Estimated by a model fitted to DFT

compound	case	theory	result
cubic In2O3	As-on-In substitution directly beside Nb at a site normally held by In	estimated HSE06	binding energy of the pair in charge state +4 -0.86 eV
quartz-type GeO2	Se_O–V_O complex in the 0 charge state	ML-r2SCAN	migration barrier 3.47 eV
ZrSiO4	Y_int(+3), zircon-type	ML-r2SCAN	activation energy for migration 0.69 eV
monoclinic Ga2O3	substitutional lanthanum on the gallium sublattice paired with substitutional magnesium on the gallium sublattice	surrogate HSE06	binding energy (Fermi level at the host's own trapped hole's level) 0.31 eV